Output of a DFT surrogate for materials that may not exist

We ran ML-r2SCAN on BaRuF6 (Cmm2) (at a temperature of 300 K) and found that its lattice thermal conductivity is 1.04 W/(m K).
When ZnGaF5 (C2/c) is calculated with ML-r2SCAN, the r2SCAN gap without the coupling is 5.02 eV.
When Mn2SiS6 (C2/m) (at a temperature of 300 K) is calculated with ML-r²SCAN+rVV10, the heat capacity weighted anharmonic linewidth percent of frequency is 0.68.
When Ti2Co2Ir2ZnIn (P-4m2) is calculated with ML-r2SCAN, the largest atomic moment is 1.39 μB.
When Rb2Te9Mo6W4Se5 (Cm) is calculated with ML-r²SCAN+rVV10, the formation energy with spin-orbit coupling is -0.53 eV/atom.
When K4Cr2Te (I-42d) is calculated with ML-r²SCAN+rVV10, the electron mass (along c) is 1.78 m_e.
When CuC3B3H4Cl (P-1) is calculated with ML-r2SCAN, the r2SCAN gap without the coupling is 2.71 eV.
When Ca3HfO5 (P-1) is calculated with ML-r²SCAN and HSE06, the ionic permittivity is 12.8.
When MnPd8Bi2 (P-6m2) is calculated with ML-r2SCAN, the width of hyperbolic range is 0.000 eV.
We ran ML-r2SCAN on CuTa2Ir2 (I4/mmm) and found that its interband ε2 (1 eV) is 29.2.
We ran ML-r2SCAN on BaSr2CaNi8As4 (P3) and found that its states at the Fermi level is 0.594 per eV per atom.
We ran ML-r2SCAN on Al2CrAg4W2Au5 (P-3m1) and found that its reflectance (633 nm) is 64.4 %.
When Rb2WO3(TeO3) (P-43m) is calculated with ML-r²SCAN with spin–orbit coupling, the conduction spin splitting is 21.0 meV.
We ran ML-r2SCAN on Sr2Si3P (Fmmm) and found that its formation energy with spin-orbit coupling is -0.56 eV/atom.
We ran ML-r2SCAN on Ba3La2WO9 (P-3m1) and found that its r2SCAN gap without the coupling is 3.08 eV.
We ran ML-r²SCAN+U on VMoS4 (P-421m) and found that its estimated least direct gap is 0.49 eV.
We ran ML-r2SCAN on Y2MgCoC (P4/mmm) and found that its sunlight absorbed by an opaque piece is 48.6 %.
We ran ML-r2SCAN on Y3IrSi3 (C2/m) and found that its reflectance (650 nm) is 40.8 %.
When HfIr2F12 (P-1) is calculated with ML-r²SCAN+rVV10 shifted to the HSE06 gap, the refractive index at long wavelengths is 1.79.
We ran ML-r2SCAN on Sr2LaAg8S3 (I4/mmm) and found that its reflectance (650 nm) is 40.7 %.
We ran ML-r2SCAN on In3Sb5O12 (I-43m) and found that its formation energy with spin-orbit coupling is -1.54 eV/atom.
We ran ML-r²SCAN+U+rVV10 shifted to the HSE06 gap on ScF6 (C2/c) and found that its birefringence at 589 nm is 0.84.
We ran ML-r2SCAN on Mo3CrC3 (Pmmn) and found that its lead of parallel spins over the best other order is -35 meV per magnetic atom.
We ran ML-r²SCAN+rVV10 and r²SCAN on HgCd2Te2Se (Cmc21) and found that its largest harvesting figure is 0.47 GPa.